# Learned estimates of DFT results for materials that may not exist

RbLaO2 in R-3m, no. 166, O interstitial, at the chemical potential limit most favorable to the defect by ML-r2SCAN+rVV10 with HSE06 band edges (remark: further charges may be stable) -> formation energy for E_F in the middle of the band gap 1.37 eV
K3CeU2Te6 in C2/m, no. 12 by ML-r2SCAN+rVV10 -> estimated energy band gap 0.40 eV
LaMgPdSi in F-43m, no. 216 by ML-r²SCAN -> shear modulus of elasticity 20.6 GPa
lanthanum diselenide in P21/c, no. 14, I substituting for Se by ML-r2SCAN+rVV10 with HSE06 band edges (remark: further charges may be stable) -> (0/−) CTL above the VBM 0.70 eV